Properties predicted by machine learning for possibly hypothetical materials (not simulated directly)

## Mn2PdBi2 in #12
ML-r²SCAN+rVV10 results
bulk modulus B_0: 69 GPa